Surrogate-model predictions

When W in place of one Hf atom beside Ti at a Hf site in monoclinic HfO2 (P21/c) is calculated with estimated HSE06 (remark: shallow levels aren't counted), the +2/+1 thermodynamic level below the CBM is 2.79 eV.
When the Si_Zn-Sr_Ga pair in InGaZnO4 (P2/m) (an ordered alloy) is calculated with surrogate HSE06, the binding energy (positive if they attract) (Si_Zn(+2) + Sr_Ga(-1) → Si_Zn–Sr_Ga(+1)) is 0.85 eV.